Estimates, from a fitted model

For each compound: ML-estimated E_g [eV]; ML-estimated thermal conductivity [W/mK]; ML-estimated Debye characteristic temperature [K]
TiP2O2.4Cl3.6: 2.46, 2.29, 210
KHoSe2: 3.17, 2.80, 237
SmCd3Se2Br5: 2.55, 0.471, 154
KTm3P2S10: 2.88, 1.16, 261
RuB0.12Si1.88: 0.74, 10.9, 592
Ag2Zn(SiSe3)2: 2.42, 0.498, 209
Pr2SeO6: 4.24, 2.87, 382
Nd4Fe(SbS5)2: 0.94, 0.86, 264
monoclinic Cd2H5C6N5 (P21/c, monoclinic): 4.04, 2.43, 235
Zn0.79Mn0.21Ga2Se4: 2.41, 2.77, 251
SrGa0.94In0.06AlSe4: 3.16, 1.10, 233
Ca2MnTeO6: 2.84, 2.95, 487
CsCuBr2.9Cl0.1: 1.67, 0.490, 129
ScTe2I5: 1.44, 0.70, 121
NiO0.7F0.3: 3.71, 13.5, 503
HgIF: 2.68, 0.63, 118